Machine-learning estimates, not calculations

3C-SiC, H_{i}–Cl_{i} complex
functional: ML-HSE06
complex binding energy (positive if bound) for neutral defects: 2.5 eV

c-BN, Al_{B}–Ag_{B} complex
functional: ML-estimated HSE06
complex binding energy (positive if bound) for Ag_{B}^2- + Al_{B}^0 → (Ag_{B}-Al_{B})^2-: -0.14 eV

Si, Ru_{Si}–C_{Si} complex
functional: surrogate HSE06
complex binding energy (positive if bound) for C_{Si}^0 + Ru_{Si}^1- → (C_{Si}-Ru_{Si})^1-: 0.55 eV

α-quartz SiO2 [P3221], Be on Si's site next to Ga on Si's site
functional: ML-predicted HSE06
complex binding energy (positive if bound) for neutral defects: 1.52 eV

2H-MoS2 [P6_3/mmc, #194], Ta_{Mo}–Al_{Mo} complex
functional: surrogate HSE06
complex binding energy (positive if bound) for Al_{Mo}^2- + Ta_{Mo}^1- → (Al_{Mo}-Ta_{Mo})^3-: -0.86 eV

cubic CeO2, Sr_{Ce}–C_{Ce} complex
functional: estimated HSE06
complex binding energy (positive if bound) for C_{Ce}^1+ + Sr_{Ce}^0 → (C_{Ce}-Sr_{Ce})^1+: 1.44 eV

AlAs, Re_{Al}–N_{As} complex
functional: surrogate HSE06
complex binding energy (positive if bound) for N_{As}^0 + Re_{Al}^1+ → (N_{As}-Re_{Al})^1+: 0.26 eV

monoclinic HfO2, Fe_{i}–V_{O} complex
functional: ML-predicted HSE06
complex binding energy (positive if bound) for V_{O}^1- + Fe_{i}^0 → (V_{O}-Fe_{i})^1-: 1.28 eV

InP, Si_{In}–Mo_{In} complex
functional: estimated HSE06
complex binding energy (positive if bound) for Mo_{In}^1- + Si_{In}^1+ → (Mo_{In}-Si_{In})^0: 0.3 eV

2H-WSe2 [P6_3/mmc, #194], Ti_{W}–Nb_{W} complex
functional: surrogate HSE06
complex binding energy (positive if bound) for neutral defects: 0.06 eV

GaN, Be_{i}–V_{Ga} complex
functional: estimated HSE06
complex binding energy (positive if bound) for V_{Ga}^2- + Be_{i}^2+ → (V_{Ga}-Be_{i})^0: 4.72 eV

beta-Si3N4, Cr_{i}–Al_{Si} complex
functional: ML-predicted HSE06
complex binding energy (positive if bound) for EF at the CBM: -0.64 eV